# Surrogate-model predictions for materials that may not exist (not calculations)

formula  space group  system  theory  remark  result
bcc titanium  -  Sn in dilute solid solution  ML-r²SCAN  -  heat of solution from its element -1.28 eV
Cs2UAlO3F5  Cmm2  -  ML-r²SCAN  without LO-TO splitting  highest zone-center phonon 976 cm⁻¹
In6As10O23  R-3c  -  ML-r²SCAN  -  electron effective mass 1.42 electron masses
monolayer MoSSe (Se side down) on Tl(0001)  -  -  ML-r2SCAN+rVV10  -  unrelaxed work of separation 0.46 J/m²
Bi10Mo3O24  C2  interstitial H  ML-DD-RSH-CAM  further charges may be stable  transition level above valence band (+1/0) 3.26 eV
ordered BeSnAs1.5P0.5(100) slab  C2, no. 5  from the bulk band edges  ML-HSE06  -  ionization energy 5.37 eV
Ca2HgTe3  Cc, no. 9  -  ML-r2SCAN+rVV10  without LO-TO splitting  highest zone-center phonon 202 cm⁻¹
Au3TaO7  Cmcm  Au migration by the vacancy mechanism, charge: 3, path: the easiest  ML-r2SCAN on a learned potential's paths  -  migration barrier 1.67 eV
Ni3Ir(10-14) slab  R-3m, no. 166  -  ML-r²SCAN  -  work function 5.00 eV
Zr15WN16  Cmmm, no. 65  -  ML-r²SCAN  -  predicted band gap 0.00 eV
In0.875Al0.125As/AlAs0.1875Sb0.8125 on In0.25Al0.75Sb(001)  -  -  ML-HSE06 + SOC  this method failed a lab check  electron barrier from the first layer into the second 1.11 eV
TaVO4  P2/c, no. 13  -  ML-r2SCAN+U and HSE06  -  static dielectric constant 21.9
CaPbV2O8  Cc, no. 9  -  ML-HSE06  -  electronic permittivity 4.12
In8SiO14(001) slab  Pmc2_1, no. 26  from the bulk band edges  ML-HSE06  -  ionization energy 8.14 eV
R-3m CuFeO2(01-12) on Pnma MgB4(001)  -  -  ML-r2SCAN+rVV10 with HSE06 band edges  -  valence offset (film less substrate) -1.41 eV
Ca8Zn3GeSe6S6(010) slab  Cc, no. 9  from the bulk band edges  ML-r²SCAN  -  ionization energy 4.59 eV
W (110) bonded to Y-terminated YB2 (11−21)  -  -  ML-r2SCAN+rVV10  this method failed a lab check  work of separation 3.15 J/m²
barium zirconium borate  P2_1/m, no. 11  -  ML-r2SCANh  without LO-TO splitting  highest zone-center phonon 1399 cm⁻¹
yttrium(III) selenide(010) slab  Fddd, no. 70  -  an ML model of the study of adsorption in HSE06 (starting from r2SCAN's structures)  -  adsorption energy of O by HSE06 1.15 eV
Ba3GaS4Br  I4/mcm, no. 140  -  ML-PBEsol  -  formation energy -1.90 eV per atom
amorphous Zn59Sb23P18 oxide  -  -  ML-r2SCAN+rVV10  a learned potential made the glass  formation energy -1.84 eV/atom
Rb26AgBi9  P6_3/mcm, no. 193  -  ML-r2SCAN+rVV10, quasi-harmonic to first order  -  mean linear thermal expansion at 300 K by r2SCAN 29.9 10⁻⁶/K
Cu3In–Al2O3 interface  -  -  ML-r²SCAN  a learned potential made the glass; this method failed a lab check  effective work function 4.09 eV
La2YMnO  P4/mmm  neutral O vacancy, O-rich  ML-r²SCAN  -  formation energy 6.58 eV
HgVO3(101) slab  P-1, no. 2  -  ML-r2SCAN+rVV10  -  surface energy 0.50 J/m²
amorphous Si14S86 (at.%)  -  -  ML-r2SCAN+D3  a learned potential made the glass  predicted gap without tail states 2.66 eV
BeCo5Ga2  I4/mmm  -  ML-r²SCAN  -  shear modulus 90 GPa
Al2FeTeI6  P1, no. 1  -  ML-HSE06  -  predicted band gap 2.91 eV
amorphous Ge11Si16As15Se58 (at.%)  -  -  ML-r2SCAN+D3  a learned potential made the glass  formation energy -0.22 eV/atom
A15 niobium  -  Mn in dilute solid solution  ML-r²SCAN  -  heat of solution from its element 0.07 eV
bcc molybdenum  -  Al in dilute solid solution  ML-r²SCAN  -  heat of solution from its element -0.65 eV
BaCu2(PO4)2  R-3  -  ML-r2SCAN+U  -  electron effective mass 20.3 electron masses